# A fitted model's guesses for real and hypothetical materials (not first-principles results)

formula  functional  remark  unrelaxed work of separation [J/m²]
crystalline HfLu deposited on a-HfO2  ML-r2SCAN  a learned potential made the glass  4.37